Machine-learning estimates for materials that may not exist (not first-principles results).

orthorhombic perovskite-type NaTaO3 (010) covered by Pt3Sn (111) was studied in ML-r²SCAN+rVV10 (remark: this method failed a lab check), where its work of adhesion (at most twice the metal's surface energy) equals 0.63 J/m².
N-terminated antiperovskite-type Ti3AlN (111) covered by Hf (0001) was studied in ML-r²SCAN+rVV10 (remark: this method failed a lab check), where its work of adhesion (at most twice the metal's surface energy) equals 4.21 J/m².
Within ML-r²SCAN+rVV10, baryte-type BaSO4 (100) covered by Cu (001) (remark: this method failed a lab check) is found to have a work of adhesion (at most twice the metal's surface energy) of 0.54 J/m².
β-YF3-type YF3 (001) covered by Cu (111) was studied in ML-r²SCAN+rVV10 (remark: this method failed a lab check), where its work of adhesion (at most twice the metal's surface energy) equals 0.60 J/m².
Within ML-r²SCAN+rVV10, ruthenium diboride-type OsB2 (110) covered by Os (0001) (remark: this method failed a lab check) is found to have a work of adhesion (at most twice the metal's surface energy) of 4.78 J/m².
fluorite-type CaF2 (111) covered by Zn (0001) was studied in ML-r²SCAN+rVV10 (remark: this method failed a lab check), where its work of adhesion (at most twice the metal's surface energy) equals 0.329 J/m².
MnP-type PtSi (210) covered by Rh (111) was studied in ML-r²SCAN+rVV10 (remark: this method failed a lab check), where its work of adhesion (at most twice the metal's surface energy) equals 3.77 J/m².
orthorhombic perovskite-type LaInO3 (010) covered by Rh (111) was studied in ML-r²SCAN+rVV10 (remark: this method failed a lab check), where its work of adhesion (at most twice the metal's surface energy) equals 2.27 J/m².